The numbers that follow are not calculations or measurements: all are machine-learned estimates of what the specified method would give. Some random noise has been added.

Surrogate HSE06 predicts the binding energy (positive if they attract) (between neutral defects) for the Cr_Si-Cᵢ complex in diamond cubic Si to be 2.3 eV.
Checked the surrogate HSE06 pairing energy (neutral defects, > 0 is attractive) for a N–Si defect pair (N<sub>Sb</sub>–Si<sub>Ga</sub>) in GaSb and got about 0.69 eV.
The surrogate HSE06 prediction for the sequential binding energy (energy with which the preformed neutral cluster holds one further neutral interstitial) of diamond-cubic Ge (Fd-3m) containing O at an interstitial site attached to the vacancy-centred Te3V cluster is about 1.07 eV.
The short answer is that the surrogate r2SCAN segregation energy (minimum dopant energy over interface sites minus its energy within the semiconductor) for Se at a site normally held by Si at the interface between ZrGe (FeB type) and SiGe(110) (remark: an idealized interface) is -2.0 eV.
